CoSi (100) on top of CaO (100) by ML-r2SCAN+rVV10 (remark: this method failed a lab check) => work of separation 1.2 J/m²
Pnma LaYO3(001) on Ibam SiSe2(010) by ML-r2SCAN+rVV10 (remark: this method failed a lab check) => work of separation 0.3 J/m²
SrNb4O6 (001) on top of GaBO3 (10-11) by ML-r2SCAN+rVV10 (remark: this method failed a lab check) => work of separation 1.3 J/m²
Cr3Si (100) on top of MgO (100) by ML-r2SCAN+rVV10 (remark: this method failed a lab check) => work of separation 1.3 J/m²
HfIr3 (111) on top of WB (001) by ML-r2SCAN+rVV10 (remark: this method failed a lab check) => work of separation 5.4 J/m²
Au (110) on top of LaCu2 (0001) by ML-r2SCAN+rVV10 (remark: this method failed a lab check) => work of separation 3.1 J/m²
HfRu (100) on top of Te4O9 (0001) by ML-r2SCAN+rVV10 (remark: this method failed a lab check) => work of separation 3.8 J/m²
KBr (110) on top of AgInTe2 (001), fit 3 by ML-r2SCAN+rVV10 (remark: this method failed a lab check) => work of separation 0.2 J/m²
CuS (0001) on top of ZnP2 (001) by ML-r2SCAN+rVV10 (remark: this method failed a lab check) => work of separation 1.0 J/m²
Fm-3m Ni(111) on I4/mmm Ba2ZrO4(001) by ML-r2SCAN+rVV10 (remark: this method failed a lab check) => work of separation 1.1 J/m²
Zn3Mo2O9 (10-2) on top of rhombohedral Ga2O3 (01-12) by ML-r2SCAN+rVV10 (remark: this method failed a lab check) => work of separation 1.1 J/m²
Cmcm Al2TiO5(010) on P63/mcm Zr5Si3(10-10), fit 2 by ML-r2SCAN+rVV10 (remark: this method failed a lab check) => work of separation 2.4 J/m²